# Values estimated by a neural network (not calculations)

ML-HSE06 + spin-orbit coupling predicts that Sr3Sn2Hg2AsP5 (space group C2/c) has a mean electron mass of 0.159 m_e.
ML-DFT-r2SCAN gives Ca2Mg5Pt3 (space group Cmc21) a predicted band gap of 0.00 eV.
ML-DFT-r2SCAN predicts that non-crystalline (ZnO)0.63(WO3)0.37 (remark: a learned potential made the glass) has a static dielectric constant of 11.9.
ML-r2SCAN with HSE06 band edges gives SiGe(100) contacted by TiH2 (remark: this method failed a lab check) an electron barrier of 0.55 eV.
an ML model of the study of adsorption in HSE06+D4 (starting from r2SCAN's structures) gives the (010) facet of Hf2Ni2Al (space group Cmmm) an adsorption energy of OH by HSE06+D4 of -2.12 eV.
ML-DFT-r2SCAN gives the (10-10) facet of Zr2WB6 (space group P6/mmm) a work function of 3.99 eV.
ML-r2SCAN on a learned potential's paths predicts that Au migration by the vacancy mechanism in Sr8Pd5Au (space group Imm2) (path: the easiest) has a migration barrier of 1.50 eV.
ML-r2SCAN+rVV10 with HSE06 band edges predicts that a film of cubic CsPbBr3(100) on hexagonal CdSe(10-10) has a valence offset (film less substrate) of 0.67 eV.
ML-r2SCAN+rVV10 gives Fm-3m SrSe(100) on P42/mnm GeO2(100) (remark: this method failed a lab check) a work of separation of 0.48 J/m².
ML-r2SCAN+rVV10 predicts that LaVO4 (space group I4_1/a) has an energy of formation of -3.32 eV/atom.
ML-r2SCAN+rVV10 with HSE06 band edges gives MgCu2-type NdPt2(111)/tetragonal AgAlSe2(110) (remark: this method failed a lab check; 4f levels left out) an electron barrier of 0.63 eV.
ML-r2SCAN+rVV10 gives USe2Br2 (space group C2/m) a predicted band gap of 0.80 eV.
ML-r2SCAN with HSE06 band edges predicts that AlSb(001) contacted by Ca2In (remark: this method failed a lab check) has an electron barrier of 0.50 eV.
ML-DFT-PBEsol predicts that Rh2Cu2Zn2Ge (space group I4/mmm) has an energy of formation of -0.28 eV/atom.
ML-r2SCAN+rVV10 predicts that non-crystalline (In2O3)0.574(Y2O3)0.278(SnO2)0.148 (remark: a learned potential made the glass) has a Young's modulus of 110 GPa.
an ML model of the study of adsorption in HSE06+D4 (starting from r2SCAN's structures) predicts that the (102) facet of Fe2ReAl (space group P4/mmm) has an adsorption energy of CO by HSE06+D4 of -2.58 eV.
ML-DFT-r2SCAN gives a-Co61Zr27Fe12 (remark: a learned potential made the glass) a density of 7.98 g/cm³.
ML-r2SCAN+rVV10 with HSE06 band edges gives α-Co2Si(100)/orthorhombic SrZrO3(010) (remark: this method failed a lab check) an electron barrier of 2.15 eV.
ML-r2SCAN+rVV10 predicts that Pm-3m CsPbBr3(100) on Pnma CaZrO3(010) (remark: this method failed a lab check) has a work of separation of 1.08 J/m².
ML-HSE06 + spin-orbit coupling predicts that the Zn0.875Mg0.125O/Al0.625In0.375N heterojunction, (0001) orientation, at the in-plane lattice constant of In0.3125Ga0.6875N (remark: this method failed a lab check) has an electron barrier from the first layer into the second of -0.09 eV.
ML-r2SCAN+rVV10 predicts that orthorhombic LaAsTe(101) on a monoclinic Te2O5(001) substrate (remark: this method failed a lab check) has a work of separation of 1.07 J/m².
ML-r2SCAN+rVV10 predicts that non-crystalline Zn12Te88 (remark: a learned potential made the glass) has a density of 5.67 g/cm³.
ML-r2SCAN with HSE06 band edges gives AlGaSb2(110) contacted by Ni2In (remark: this method failed a lab check) an electron barrier of 0.45 eV.
ML-HSE06 + spin-orbit coupling predicts that In0.25Ga0.75As/Al0.75Ga0.25As on GaAs(001) (remark: this method failed a lab check) has a hole barrier from the first layer into the second of 0.53 eV.